| Formula | Space group | Method | Remark | Result |
|---|---|---|---|---|
| Ca9Zr4Cu2Pd | P-1 | ML-DFT (LDA) | - | predicted band gap 0.0 eV |
| InP/In0.5Ga0.5As0.9375P0.0625 heterojunction, coherently strained to (001)-oriented In0.625Al0.375As | - | ML-HSE06 + SOC | this method failed a lab check | hole barrier from the first layer into the second -0.4 eV |
| P63mc CdSe(10-10) on Cmc21 Al4CO4(010) | - | ML-r2SCAN+rVV10 with HSE06 band edges | - | valence offset (film less substrate) 1.8 eV |
| Ti12AlPt3C8 | P63/mmc | ML-DFT-r2SCAN | - | energy of formation -1.0 eV per atom |
| amorphous Ge30Si18Sb10Te23S19 | - | ML-DFT-HSE06 | a learned potential made the glass | predicted gap without tail states 1.6 eV |
| monoclinic La3RhNTe | P21/m | ML-r2SCAN+rVV10 | - | bulk modulus 56 GPa |
| hexagonal Sc4Cr2Co6Si4W3(21-30) slab | P63/mmc | ML-DFT-r2SCAN | - | work function 3.9 eV |
| amorphous In53Ga34Sn13 oxide | - | ML-DFT-r2SCAN | a learned potential made the glass | static dielectric constant 15 |
| TlAg3Se2 | Pbcn | ML-DFT-HSE06 | - | predicted band gap 1.0 eV |
| orthorhombic MgCaCuSe3 | Cmcm | ML-r2SCAN+rVV10 | - | plasma frequency 2.1 eV |
| amorphous Al29La29Zr25Ni17 oxide | - | ML-r2SCAN+rVV10 | a learned potential made the glass | density 5.2 g/cm³ |
| triclinic SiCr2Sn3O8(AsO4)4 | P1 | ML-r2SCAN+rVV10 | - | predicted band gap 2.5 eV |
| cubic Cs2MnF6 (cesium hexafluoromanganate(IV)) | Fm-3m | ML-r2SCAN+U and HSE06 | - | static permittivity 4.9 |
| ScFe | Pbam | ML-DFT-r2SCAN | - | bulk modulus 80 GPa |
| amorphous 67SnO2-19ZnO-14WO3 (mol%) | - | ML-r2SCAN+rVV10 | a learned potential made the glass | Young's modulus 108 GPa |
| orthorhombic IrGe(011)/tetragonal SrWO4(001) | - | ML-r2SCAN+rVV10 with HSE06 band edges | this method failed a lab check | electron barrier 1.4 eV |